Machine-learning estimates for materials that may not exist (not simulated directly).

With ML-r2SCAN+rVV10 with HSE06 band edges, we obtain for Imm2 Cu2SnTe3(121) on Fm-3m Li3Sb(110), fit 2 (remark: this method failed a lab check) an n-type SBH of 0.80 eV.

Calculations on Ce$_4$CaBa$_3$As$_8$ (space group P-1) with ML-r²SCAN yield a bulk modulus of 55 GPa.